Surrogate-model predictions

compound & space group & system & method & remark & result \\
\hline
beta-silicon nitride & P6$_3$/m & interstitial H atom paired with a Ga dopant on a N site & ML-estimated HSE06 hybrid DFT & shallow levels aren't counted & transition level above valence band (+1/0) 2.99 eV \\
boron nitride & F$\bar{4}$3m & interstitial H atom paired with a Sn dopant on a B site & surrogate HSE06 hybrid DFT & shallow levels aren't counted & transition level above valence band (+2/0) 2.75 eV \\